Surrogate-model predictions

a film of Cd (0001) on SrHfO3 (001) (orthorhombic perovskite structure) was studied in ML-r2SCAN+rVV10 (remark: this method failed a lab check: a work of adhesion's change between two substrates), where its work of separation equals 0.7 J m-2.
TiN (100) on CuAl (11-2) was studied in ML-r2SCAN+rVV10, where its work of separation equals 1.4 J m-2.
TiSi2 (001) (Fddd) on SmRh (111) was studied in ML-r2SCAN+rVV10, where its work of separation equals 3.7 J m-2.
Within ML-r2SCAN+rVV10, Im-3m Ta(111) on P-3m1 TiSe2(0001) is found to have a work of separation of 2.3 J m-2.
Within ML-r2SCAN+rVV10, TaP (001) on ThN (100) is found to have a work of separation of 2.8 J m-2.
Sb (0001) on LaCuO2 (11-20) was studied in ML-r2SCAN+rVV10 (remark: this method failed a lab check: work of separation), where its work of separation equals 0.4 J m-2.
Within ML-r2SCAN+rVV10, YRh2 (111) on Cu3Al (100) is found to have a work of separation of 3.2 J m-2.
Within ML-r2SCAN+rVV10, I4/mmm Mn2Au(110) on Fm-3m Cu(100) is found to have a work of separation of 2.7 J m-2.
C2/m In2Ge2O7(010) on I-42d CuAlS2(101) was studied in ML-r2SCAN+rVV10, where its work of separation equals 1.2 J m-2.
a film of Ca (111) on MoB (110) (α-MoB structure) was studied in ML-r2SCAN+rVV10 (remark: this method has passed no lab check, and failed one on pairs that react), where its work of separation equals 2.5 J m-2.
IrAs3 (110) on BaZrO3 (110) was studied in ML-r2SCAN+rVV10, where its work of separation equals 1.1 J m-2.
Th (111) on ZnSiO3 (110) was studied in ML-r2SCAN+rVV10 (remark: this method failed a lab check: work of separation), where its work of separation equals 2.3 J m-2.
Nb5Se4 (100) on ScAlN2 (110) [wurtzite (10-10)] was studied in ML-r2SCAN+rVV10 (remark: this method failed a lab check: work of separation), where its work of separation equals 1 J m-2.
I4/mcm Zr2Ni(211) on Im-3m Nb(100) was studied in ML-r2SCAN+rVV10, where its work of separation equals 3.8 J m-2.
Co2MnSn (100) on Ho (0001) was studied in ML-r2SCAN+rVV10, where its work of separation equals 3.9 J m-2.
R-3 Pd20Te7(11-20) on Fm-3m Pt(110) was studied in ML-r2SCAN+rVV10, where its work of separation equals 3.1 J m-2.
Within ML-r2SCAN+rVV10, FeCo (110) on Ir (100) is found to have a work of separation of 5.4 J m-2.
Im-3m Mo(100) on R3m GeTe(11-20) was studied in ML-r2SCAN+rVV10 (remark: this method failed a lab check: work of separation), where its work of separation equals 3.2 J m-2.
Within ML-r2SCAN+rVV10, Cu3TaTe4 (110) on KBr (110) is found to have a work of separation of 0.5 J m-2.
HfTe2 (0001) on ZnF2 (110) was studied in ML-r2SCAN+rVV10 (remark: this method failed a lab check: work of separation), where its work of separation equals 0.3 J m-2.
Ce(001) on Ti-ended Ti2GaC(0001) (211 MAX structure) was studied in ML-r2SCAN+rVV10 (remark: this method has passed no lab check, and failed one on pairs that react), where its work of separation equals 3 J m-2.
HoTe (100) on KSnAs (10-10) was studied in ML-r2SCAN+rVV10 (remark: this method failed a lab check: work of separation), where its work of separation equals 0.8 J m-2.
Co(0001) on VC(001) (rock salt structure) was studied in ML-r2SCAN+rVV10 (remark: this method has passed no lab check, and failed one on pairs that react), where its work of separation equals 3.4 J m-2.
Within ML-r2SCAN+rVV10, Sc3InN (110) on La3TaO7 (001) (remark: this method failed a lab check: work of separation) is found to have a work of separation of 1.9 J m-2.
Within ML-r2SCAN+rVV10, InP (110) on GaSb (110) is found to have a work of separation of 1.5 J m-2.
Within ML-r2SCAN+rVV10, I4/mmm TiAl3(101) on I4/mcm Cr5B3(001) is found to have a work of separation of 4.4 J m-2.
WC (11-20) on TbMg (100) was studied in ML-r2SCAN+rVV10, where its work of separation equals 3.5 J m-2.
LaGa2 (10-12) on Ti3InN (100) was studied in ML-r2SCAN+rVV10, where its work of separation equals 2.6 J m-2.
Within ML-r2SCAN+rVV10, R-3m Pt2Te3(0001) on I4/mmm TiGa3(112) is found to have a work of separation of 0.9 J m-2.
Within ML-r2SCAN+rVV10, Tc (10-11) on Ta2N (10-10) is found to have a work of separation of 4.7 J m-2.
F-43m BeTe(111)A on I-42m Ag2BaGeS4(100) was studied in ML-r2SCAN+rVV10, where its work of separation equals 1.1 J m-2.
Ni3Sn4 (001) on PbTe (100) was studied in ML-r2SCAN+rVV10 (remark: this method failed a lab check: work of separation), where its work of separation equals 0.9 J m-2.